formula & space group & case & theory & work function [eV] \\
\hline
ZnNaSb$_{2}$ & Pmmn, no. 59 & (102) surface & ML-r2SCAN+rVV10 & 4.3 \\